Q: What does ML-r²SCAN give for SrZnAl3 [#119]?
A: The plasma frequency is 4.7 eV.

Q: What does an ML model of a dielectric-dependent hybrid with spin–orbit coupling give for SrHfO3/KNbO3 on Ba0.5Pb0.5TiO3(001) (remark: this method failed a lab check)?
A: The hole barrier from the first layer into the second is -0.4 eV.

Q: What does ML-r²SCAN give for amorphous Ti83Ga9Nb5W3 (remark: a learned potential made the glass)?
A: The density is 5.4 g/cm³.

Task: estimate the ML-r2SCAN+rVV10 with HSE06 band edges result for Fm-3m AgBr(111) on P-4m2 Ga2AsP(100) [zincblende (110)].
Answer: valence offset (film less substrate) -0.9 eV

Q: What does ML-r2SCAN with HSE06 band edges give for platinum ditelluride on β-Ga2O3 (010) (remark: this method failed a lab check)?
A: The electron barrier is 1.1 eV.

Q: What does ML-r²SCAN give for Ti2IrPbC2 [#194]?
A: The bulk modulus is 180 GPa.

Q: What does ML-r²SCAN give for Y2Ru3Cu [#166]?
A: The predicted band gap is 0.0 eV.

Task: estimate the ML-HSE06 with spin–orbit coupling result for the aluminum arsenide/GaAsSb (Sb fraction 0.3125) heterojunction on a (110) InP substrate (remark: this method failed a lab check).
Answer: hole barrier from the first layer into the second -0.8 eV

Q: What does ML-r²SCAN give for Na2TiSb2S6 [C2/m]?
A: The formation energy is -1.0 eV per atom.

Task: estimate the ML-RPBE result for the (100) surface of RhSi [Pnma].
Answer: adsorption energy of OH by RPBE -0.5 eV

Q: What does ML-r2SCAN with HSE06 band edges give for NbNi3 on AlP(001) (remark: this method failed a lab check)?
A: The electron barrier is 0.7 eV.

Task: estimate the ML model of a dielectric-dependent hybrid with spin–orbit coupling result for the Ba0.5Pb0.5ZrO3/Y0.5Bi0.5Al0.25Sc0.75O3 heterojunction on a (001) LaScO3 substrate (remark: this method failed a lab check).
Answer: hole barrier from the first layer into the second -0.3 eV

Task: estimate the ML-r²SCAN result for a neutral N vacancy in Tb3NS3 [Pnma] (N-rich).
Answer: formation energy 3.7 eV

Q: What does ML-r²SCAN give for the (111) surface of Mg4MnTaP6 [C2/c]?
A: The surface energy is 0.8 J/m².

Q: What does ML-HSE give for BaHf(PO4)2 [#12]?
A: The predicted band gap is 6.8 eV.

Task: estimate the ML-HSE result for Sr3CrW2O12 [#14].
Answer: formation energy -2.5 eV per atom

Task: estimate the ML-r²SCAN result for La2Y2Ga5Si6Ge5 [P4/mmm].
Answer: formation energy -0.4 eV per atom

Q: What does ML-DD-RSH-CAM give for N incorporated on the O sublattice in AgMgAsO4 [#82] (remark: further charges may be stable)?
A: The transition level above valence band (0/-1) is 4.0 eV.

Task: estimate the ML-r2SCAN with hybrid band edges result for Al0.9Y0.1O1.5 on top of SiGe (remark: a learned potential made the glass; this method failed a lab check).
Answer: electron barrier 2.1 eV

Task: estimate the ML-r²SCAN result for ordered In0.25Al0.75P [#215].
Answer: mean linear thermal expansion at 300 K 4 ppm/K

Task: estimate the ML-r2SCAN+rVV10 with HSE06 band edges result for Ge incorporated on the Sc sublattice in ScInSe2 [#160] (remark: further charges may be stable).
Answer: transition level above valence band (+1/0) 0.0 eV

Q: What does ML-r²SCAN give for a dilute Cu solute in Sn [I4/mmm]?
A: The heat of solution from its element is 0.8 eV.

Task: estimate the ML-r²SCAN result for NbPt3Ga2 [#123].
Answer: formation energy -0.7 eV per atom

Q: What does ML-r²SCAN give for the (20-1) surface of Cd2TaN3 [C2/c] (from the bulk band edges)?
A: The ionization potential is 5.0 eV.